Estimates, from a fitted model

# ML-estimated total thermal conductivity [W/(m K)]; ML-estimated point of fusion [kelvins]; ML-estimated bulk modulus [GPa]
Cu3NbTe3.8Se0.2 2.73, 1236, 35.2
LiNO2 2.54, 524, 25.7
Hf2Yb2O7 2.67, 2603, 187
InTeI0.4Br0.6 0.71, 854, 16.3
P2_1/c Ca3Na12P4N2O16 1.41, 1318, 59
GaCr2As3 3.73, 1274, 88
Fe3Se 3.66, 1191, 100
AgLu5Te8 1.19, 1663, 44.7
Mg2Al2Te2S3 2.79, 1377, 42.7
SnMgAs2 5.6, 1051, 54
SrCs3Br5 0.64, 994, 14.1
Er3CaLi4PO10 1.51, 1703, 115
P-62m Ca5P12Ir18.75Ni0.25 8.8, 1833, 200
TiPdSb 3.09, 1521, 113
Sr0.5Ca0.5SiN2Dy0.02O0.03 4.23, 1982, 129
Zr1.12Ir0.98Sb0.81Mg0.09 5.8, 2060, 163
Ag0.11Te0.89 4.46, 673, 30.3
Bi3CdRb3Se7 0.390, 1025, 27.1
Cs2BaS2(H2O)2 0.85, 743, 18.2
I-43d Ca3.62Tm0.38Bi3 0.78, 1577, 42.0
I4/mcm Sn2CsF5 0.75, 666, 18.6
RuHoSb 11.2, 1957, 119
Hg3Li3B2P5 2.56, 971, 46.0
I-42d Ag0.2Cu0.75In0.9Ga0.1Te2 1.80, 1001, 41.8
Ge3NiP4 8.5, 1024, 92
SiAg2Se3 0.216, 934, 46.8
La0.75Ce0.25SiRu 10.8, 1829, 69
Fe1.94Mg0.06GeO4 4.07, 1603, 160
Cu3TeS3Br 1.09, 855, 55
F-43m NiInNb 7.8, 1502, 147
Eu5C2Br9 0.97, 951, 26.3
Ni3Hf3P4 6.2, 1985, 181